Surrogate-model predictions for known or invented materials.

With ML-DFT (r2SCAN), we obtain for MgZn$_3$O$_4$ (Pmn2$_1$) (remark: without LO-TO splitting) a highest-frequency Γ mode without LO–TO splitting of 565 1/cm.
Calculations on a film of Pd (001) on TaB (101) with ML-r2SCAN+rVV10 (remark: this method failed a lab check) yield a work of separation (WoS) of 4.56 J m⁻².
Calculations on TaAl3 on InAlAs2(001) with ML-DFT (r2SCAN) yield a specific interface energy γ$_i$ of 1.15 J m⁻².
Calculations on non-crystalline Ga$_{0.8}$Nb$_{0.2}$O$_x$ with ML-r2SCAN+rVV10 (remark: a learned potential made the glass) yield an E of 98 GPa.
Calculations on a (10$\bar{1}$0)-oriented surface of Ba$_6$Sr$_5$CdAs$_{14}$ (P31m) with ML-r2SCAN+rVV10 yield a surface energy per unit area of 0.77 J m⁻².
With ML-RPBE, we obtain for a (101)-oriented surface of Pd$_6$Cu$_2$Zn (Fmmm) an OH adsorption energy using the revised PBE functional of Hammer, Hansen and Nørskov of 0.61 eV.
With ML-HSE06+SOC, we obtain for the AlAs$_{0.3125}$Sb$_{0.6875}$/Al$_{0.1875}$Ga$_{0.8125}$As$_{0.625}$P$_{0.375}$ heterojunction, coherently strained to (001)-oriented InP (remark: this method failed a lab check) a conduction band offset (Al$_{0.1875}$Ga$_{0.8125}$As$_{0.625}$P$_{0.375}$ relative to AlAs$_{0.3125}$Sb$_{0.6875}$) of -0.34 eV.
With ML-r2SCAN0, we obtain for Mg$_3$Be$_3$Nb$_2$S$_5$O$_5$ (P1) (remark: without LO-TO splitting) a highest-frequency Γ mode without LO–TO splitting of 904 1/cm.
With ML-DFT (r2SCAN), we obtain for NbNi2Cu2 (Cmcm) a plasma energy ħω_p of 3.54 eV.
With ML-HSE06, on the structure from rev-vdW-DF2, we obtain for Cs$_4$Te$_4$SeS (Cm) a high-frequency dielectric constant (HSE06) of 5.65.
With ML-r2SCAN+rVV10 with HSE06 band edges, we obtain for CoAsS (010) [Pca2$_1$]/Sb$_2$Se$_3$ (100) [Pnma] a valence band offset (CoAsS relative to Sb$_2$Se$_3$) of -0.18 eV.
With ML-DFT (r2SCAN), we obtain for a (100)-oriented surface of Al$_3$Sb$_7$ (Im$\bar{3}$m) a surface energy per unit area of 0.31 J m⁻².
Calculations on Sr$_2$PdO$_3$ (001) [Immm] on top of Ta$_2$O$_5$ (100) [C2/c] with ML-r2SCAN+rVV10 (remark: this method failed a lab check) yield a work of interfacial separation of 1.23 J m⁻².
With ML-DFT (r2SCAN), we obtain for Sr$_9$Ca$_6$Mg$_{15}$Ti$_4$Pd$_5$Pt$_6$ (P2$_1$/c) a bulk elastic modulus of 42.4 GPa.
Calculations on Bi (01$\bar{1}$2)/monolayer BiOBr with ML-r2SCAN+rVV10 yield a work of adhesion W$_{adh}$ for rigid separation of 0.25 J m⁻².
Calculations on a (0001)-oriented surface of Sc$_3$Cu$_7$B$_2$ (R$\bar{3}$m) with ML-DFT (r2SCAN) yield a surface energy per unit area of 1.61 J m⁻².